Estimated by a model fitted to DFT

Q: What does estimated r²SCAN+rVV10 give for P6/mmm NbAu2(10-10) on R-3m RbSmSe2(10-14) (remark: this method failed a lab check: work of separation)?
A: The ideal work of separation (W_sep) is 1.8 J m-2.

Q: What does estimated r²SCAN+rVV10 give for fcc Cu(111) on a wurtzite-derived Mg2PN3(100) substrate (remark: this method failed a lab check: work of separation)?
A: The ideal work of separation (W_sep) is 1.3 J m-2.

Q: What does estimated r²SCAN+rVV10 give for Sr(001) on a MoO2(010) substrate (remark: this method has passed no lab check, and failed one on pairs that react)?
A: The separation work is 2.3 J m-2.

Task: estimate the estimated r²SCAN+rVV10 result for MAX-phase Zr2InN(0001) on a rhombohedral Sb(0001) substrate.
Answer: ideal work of separation (W_sep) 2 J m-2

Task: estimate the estimated r²SCAN+rVV10 result for fcc Cu(111) on a tetragonal Ag2BaGeS4(001) substrate (remark: this method failed a lab check: work of separation).
Answer: ideal work of separation (W_sep) 1.1 J m-2

Q: What does estimated r²SCAN+rVV10 give for I4/mmm WSi2(001) on Fm-3m NiSi2(110)?
A: The ideal work of separation (W_sep) is 2.4 J m-2.

Q: What does estimated r²SCAN+rVV10 give for fcc Au(110) on a cubic Ba3SnO(100) substrate?
A: The ideal work of separation (W_sep) is 1.9 J m-2.

Q: What does estimated r²SCAN+rVV10 give for hexagonal Nb3S4(11-20) on a FeB-type ZrGe(010) substrate?
A: The ideal work of separation (W_sep) is 1.5 J m-2.

Task: estimate the estimated r²SCAN+rVV10 result for cubic Sr3SnO(110) on a tetragonal SnO(001) substrate (remark: this method failed a lab check: work of separation).
Answer: ideal work of separation (W_sep) 0.5 J m-2

Q: What does estimated r²SCAN+rVV10 give for tetragonal Nb3B2(100) on an orthorhombic Ag2SeO4(001) substrate (remark: this method failed a lab check: work of separation)?
A: The ideal work of separation (W_sep) is 4.2 J m-2.

Q: What does estimated r²SCAN+rVV10 give for Pm-3m MgAu(110) on Fm-3m LiCl(100) (remark: this method failed a lab check: work of separation)?
A: The ideal work of separation (W_sep) is 0.3 J m-2.

Q: What does estimated r²SCAN+rVV10 give for tetragonal CuAl2(110) on an AlB2-type YSi2(10-10) substrate?
A: The ideal work of separation (W_sep) is 1.9 J m-2.